A fitted model's guesses for possibly hypothetical materials (not simulated directly)

compound & symmetry & theory & remark & estimated bandgap energy [eV] \\
\hline
NbIn4 & Im-3m, cubic & ML-r²SCAN & - & 0.00 \\
Zn38PtGeO40 & Pm, monoclinic & ML-r²SCAN+rVV10 & - & 0.30 \\
RbHBrF & P21, monoclinic & ML-r²SCAN+rVV10 & - & 5.18 \\
NdIrIn & P-62m, hexagonal & ML-r²SCAN & 4f levels left out & 0.00 \\
Cu2CdSnTe4 & I-42m & ML-r²SCAN+rVV10 & - & 0.13 \\
Mg4RhOs2 & R-3m, rhombohedral & ML-r²SCAN & - & 0.00 \\
Y2MgSc4Sn3 & P-4m2, tetragonal & ML-r²SCAN & - & 0.00 \\
Cs3Na3SiC9 & P-1, triclinic & ML-r²SCAN & - & 2.52 \\
AuGdB12 & Fm-3m, cubic & ML-r²SCAN & - & 0.00 \\
BaCo2AsP & I4mm, tetragonal & ML-r²SCAN & - & 0.00 \\
Ba6Al2O8(O2) & I4/m, tetragonal & ML-r²SCAN & - & 2.82 \\
Y2Sn3N6 & C2/m, monoclinic & ML-r²SCAN & - & 1.86 \\
Ti10SiSb6 & P-31m & ML-r²SCAN & - & 0.00 \\
Er16Ru3Rh3Pt42 & R3m, rhombohedral & ML-r²SCAN & 4f levels left out & 0.00 \\
Y3Fe10B3O24 & Ia-3d & ML-r²SCAN & - & 1.28 \\
Ca3ZnIn4 & R-3m, rhombohedral & ML-r²SCAN & - & 0.00 \\